Approximate values: calculated results with some random noise added.

In approximate HSE06 hybrid DFT, the Eb for neutral pair from neutral constituents (positive means attraction) associated with the vacancy-H pair (V_O–Hᵢ) in wurtzite zinc monoxide (P6₃mc) (remark: the atom fills the vacancy) is about 0.9 eV.
When Sb migration by the interstitial mechanism in GaN (P63mc, wurtzite, charge +3) (remark: In r2SCAN another form that isn't compact lies up to 0.1 eV below the one that the barrier counts from) is treated with approximate HSE06 hybrid DFT, the Em in the (0 0 1) plane is about 1.51 eV.
The approximate HSE06 hybrid DFT functional places the (0/+) donor level below the conduction band for B on Si's site next to interstitial H in α-quartz SiO2 (P3221) at about 7.2 eV.
In the case of a crystalline Ag₃Ru gate electrode on Al₂O₃, interfacial oxygen 2 nm⁻² (remark: a learned potential made the glass), the W_sep (unrelaxed) from approximate r2SCAN meta-GGA is 1.87 J/m².
In the case of the Y-Y pair (Y_La–Y_La) in hexagonal lanthanum sesquioxide (P3̄m1), the lowest energy found at a separation of 5.51 Å relative to the nearest-neighbor pair (charge state 0) from approximate r2SCAN meta-GGA is 0.1 eV.
Applied to the S-Sn pair (S_O–Sn_Ga) in monoclinic gallium sesquioxide (remark: S_O–Sn_Ga(+5) may not be converged), approximate r2SCAN meta-GGA gives the (3+/5+) transition level above the valence band as about 0.3 eV.
The approximate r2SCAN with HSE06 band edges data give the p-type Schottky barrier for ZrN on top of InAlP₂ (001) (remark: this method failed a lab check: a barrier's change between two contacts on one III–V crystal; this method failed a lab check: a barrier's change between two nitrides or other such compounds on Si or Ge) as 1.3 eV.
For the N-Se pair (N_As–Se_As) in zinc-blende gallium monoarsenide (remark: the host may rearrange around N_As–Se_As(-1)), we find the approximate HSE06 hybrid DFT (-/+) transition level below the conduction band to be about -0.31 eV.
The approximate HSE06 hybrid DFT result for the Eb for neutral pair from neutral constituents (positive means attraction) of the B-Si pair (B_Ge–Si_Ge) in diamond-cubic germanium is 0.10 eV.
The highest transition-state energy among solute hops that approximate r2SCAN meta-GGA assigns to the C–vacancy pair moving on the O sublattice in yttrium sesquioxide (Ia3̄, bixbyite, q=0) is about 2.26 eV.
